1. amorphous Sc70Si26Sr4 oxynitride with 14% N: an ML model of a learned potential density 3.58 g/cm³
2. RhTaMoO7 (P-1, #2), H in an interstitial position (H_i): ML-DD-RSH-CAM (remark: further charges may be stable) transition level above valence band (+1/0) 2.25 eV
3. BaCuGeO4 (P4122, #91), (110) face: ML-r²SCAN+U+rVV10 surface energy 0.88 J/m²
4. Sc2S3 (C2/m), H on S's site: ML-DD-RSH-CAM (remark: further charges may be stable) transition level above valence band (+1/0) 2.20 eV
5. La3Ag2Zn7 (R-3m, #166): ML-DFT (r2SCAN) plasma frequency 3.86 eV
6. ScIn3Se6 (Pm, #6), (21-1) face, from the bulk band edges: ML-hybrid DFT (HSE06) ionization potential 6.26 eV
7. amorphous B42Si58 at 2.179 g/cm³: ML-r²SCAN+rVV10 (remark: a learned potential made the glass) formation energy 0.32 eV/atom
8. La3RhIr (C2/m, #12): ML-DFT (r2SCAN) bulk modulus 49.2 GPa